Properties predicted by machine learning for materials that may not exist (not calculations)

When Pt on Te's site in CoSnTe in Pbca (in the growth that favours it most) is calculated with ML-r2SCAN with HSE06 band edges (remark: further charges may be stable), the formation energy with Fermi level at valence band top (charge +1) is 2.00 eV.